| Compound | Symmetry | System | Method | Result |
|---|---|---|---|---|
| Ca21Zr3SiNi4Ag7 | Pmm2 | - | ML-r2SCAN | R at λ = 633 nm 60.7 % |
| rhombohedral NaMg2(BO3)Br2 | R32, no. 155 | T = 300 K | ML-r2SCAN | frequency at 50% cumulative lattice thermal conductivity 73.9 cm^-1 |
| tetragonal Nb2InSb3 | P-4m2, no. 115 | - | ML-r2SCAN | K 112 GPa |
| trigonal Na3BiAs3P3O12 | P-3, no. 147 | - | ML-r²SCAN+rVV10 and r²SCAN | hole Fröhlich parameter αh 6.0 |